# Properties predicted by machine learning for possibly hypothetical materials

ML-r²SCAN with HSE06's shift run on non-crystalline SiAlON (38.5 at.% Si, 3.8 at.% Al, 7.5 at.% O and 50.2 at.% N) (remark: a learned potential made the glass; this method failed a lab check) finished: predicted Tauc gap = 4.70 eV
ML-r²SCAN with HSE06's shift run on non-crystalline aluminum lanthanum silicon yttrium oxide (Al0.28La0.25Si0.25Y0.22O1.625) (remark: a learned potential made the glass; this method failed a lab check) finished: predicted Tauc gap = 6.10 eV
ML-r²SCAN with HSE06's shift run on non-crystalline strontium niobium tungsten oxide (Sr0.38Nb0.34W0.28O2.07) (remark: a learned potential made the glass; this method failed a lab check) finished: predicted Tauc gap = 4.53 eV
ML-r²SCAN with HSE06's shift run on non-crystalline aluminum hafnium silicon oxide (Al0.49Hf0.33Si0.18O1.755) (remark: a learned potential made the glass; this method failed a lab check) finished: predicted Tauc gap = 5.95 eV
ML-r²SCAN with HSE06's shift run on amorphous Si55Ca30Nb15 oxide (remark: a learned potential made the glass; this method failed a lab check) finished: predicted Tauc gap = 4.82 eV
ML-r²SCAN with HSE06's shift run on amorphous Hf64Si29La7 oxynitride with 5% N (remark: a learned potential made the glass; this method failed a lab check) finished: predicted Tauc gap = 5.10 eV
ML-r²SCAN with HSE06's shift run on tantalum zirconium hafnium scandium oxide glass (Zr/(Ta+Zr+Hf+Sc) = 0.15, Hf/(Ta+Zr+Hf+Sc) = 0.12, Sc/(Ta+Zr+Hf+Sc) = 0.04) (remark: a learned potential made the glass; this method failed a lab check) finished: predicted Tauc gap = 4.74 eV
ML-r²SCAN with HSE06's shift run on non-crystalline Si-La-O (cation ratio Si:La = 86:14) (remark: a learned potential made the glass; this method failed a lab check) finished: predicted Tauc gap = 6.63 eV
ML-r²SCAN with HSE06's shift run on non-crystalline LaSiHfGaON (32.1 at.% La, 3.6 at.% Si, 2.4 at.% Hf, 2 at.% Ga, 53.3 at.% O and 6.6 at.% N) (remark: a learned potential made the glass; this method failed a lab check) finished: predicted Tauc gap = 3.74 eV
ML-r²SCAN with HSE06's shift run on non-crystalline S-Ni (24 at.% Ni, balance S) (remark: a learned potential made the glass; this method failed a lab check) finished: predicted Tauc gap = 1.81 eV
ML-r²SCAN with HSE06's shift run on amorphous C86Al14 oxide (remark: a learned potential made the glass; this method failed a lab check) finished: predicted Tauc gap = 6.62 eV
ML-r²SCAN with HSE06's shift run on non-crystalline Se-Ga-Te (23 at.% Ga and 11 at.% Te, balance Se) (remark: a learned potential made the glass; this method failed a lab check) finished: predicted Tauc gap = 1.11 eV
ML-r²SCAN with HSE06's shift run on non-crystalline scandium yttrium strontium oxide (Sc0.48Y0.39Sr0.13O1.435) (remark: a learned potential made the glass; this method failed a lab check) finished: predicted Tauc gap = 5.28 eV
ML-r²SCAN with HSE06's shift run on non-crystalline barium hafnium magnesium oxide (Ba0.46Hf0.31Mg0.23O1.31) (remark: a learned potential made the glass; this method failed a lab check) finished: predicted Tauc gap = 4.93 eV
ML-r²SCAN with HSE06's shift run on amorphous Si83Ga17 oxynitride with 59% N (remark: a learned potential made the glass; this method failed a lab check) finished: predicted Tauc gap = 4.49 eV
ML-r²SCAN with HSE06's shift run on non-crystalline tantalum hafnium zirconium oxide (Ta0.34Hf0.34Zr0.32O2.17) (remark: a learned potential made the glass; this method failed a lab check) finished: predicted Tauc gap = 4.87 eV
ML-r²SCAN with HSE06's shift run on non-crystalline As-Te (49 at.% Te, balance As) (remark: a learned potential made the glass; this method failed a lab check) finished: predicted Tauc gap = 0.66 eV
ML-r²SCAN with HSE06's shift run on a-Ga-Sb-Ta (35 at.% Sb and 12 at.% Ta, balance Ga) (remark: a learned potential made the glass; this method failed a lab check) finished: predicted Tauc gap = 0.95 eV
ML-r²SCAN with HSE06's shift run on non-crystalline Se-Sb (13 at.% Sb, balance Se) (remark: a learned potential made the glass; this method failed a lab check) finished: predicted Tauc gap = 1.29 eV
ML-r²SCAN with HSE06's shift run on non-crystalline SiLaON (32.6 at.% Si, 2.8 at.% La, 54.9 at.% O and 9.7 at.% N) (remark: a learned potential made the glass; this method failed a lab check) finished: predicted Tauc gap = 5.79 eV
ML-r²SCAN with HSE06's shift run on non-crystalline lanthanum lead hafnium oxide (La0.43Pb0.33Hf0.24O1.455) (remark: a learned potential made the glass; this method failed a lab check) finished: predicted Tauc gap = 3.14 eV
ML-r²SCAN with HSE06's shift run on non-crystalline Sr-Ge-Ga-O (cation ratio Sr:Ge:Ga = 77:16:7) (remark: a learned potential made the glass; this method failed a lab check) finished: predicted Tauc gap = 4.02 eV
ML-r²SCAN with HSE06's shift run on non-crystalline Ge-Te-In (26 at.% Te and 23 at.% In, balance Ge) (remark: a learned potential made the glass; this method failed a lab check) finished: predicted Tauc gap = 0.27 eV
ML-r²SCAN with HSE06's shift run on non-crystalline Sb-Nb-Se (22 at.% Nb and 19 at.% Se, balance Sb) (remark: a learned potential made the glass; this method failed a lab check) finished: predicted Tauc gap = 0.88 eV
ML-r²SCAN with HSE06's shift run on a-Ta-Ga (38 at.% Ga, balance Ta) (remark: a learned potential made the glass; this method failed a lab check) finished: predicted Tauc gap = 2.73 eV
ML-r²SCAN with HSE06's shift run on non-crystalline lead silicon oxide (Pb0.53Si0.47O1.47) (remark: a learned potential made the glass; this method failed a lab check) finished: predicted Tauc gap = 3.80 eV
ML-r²SCAN with HSE06's shift run on non-crystalline Sr-B-Si-O (cation ratio Sr:B:Si = 77:18:5) (remark: a learned potential made the glass; this method failed a lab check) finished: predicted Tauc gap = 4.43 eV
ML-r²SCAN with HSE06's shift run on non-crystalline aluminum phosphorus silicon boron oxide (Al0.66P0.14Si0.13B0.07O1.705) (remark: a learned potential made the glass; this method failed a lab check) finished: predicted Tauc gap = 6.35 eV
ML-r²SCAN with HSE06's shift run on amorphous Ta51Ba21Ge15Ga13 oxide (remark: a learned potential made the glass; this method failed a lab check) finished: predicted Tauc gap = 4.96 eV
ML-r²SCAN with HSE06's shift run on non-crystalline silicon calcium boron aluminum oxide (Si0.38Ca0.25B0.21Al0.16O1.565) (remark: a learned potential made the glass; this method failed a lab check) finished: predicted Tauc gap = 6.73 eV
ML-r²SCAN with HSE06's shift run on non-crystalline AlSiLaHfON (16.7 at.% Al, 15.9 at.% Si, 7.1 at.% La, 2.1 at.% Hf, 31.4 at.% O and 26.8 at.% N) (remark: a learned potential made the glass; this method failed a lab check) finished: predicted Tauc gap = 4.50 eV
ML-r²SCAN with HSE06's shift run on amorphous In47Ba39Sb7Ti7 oxide (remark: a learned potential made the glass; this method failed a lab check) finished: predicted Tauc gap = 3.14 eV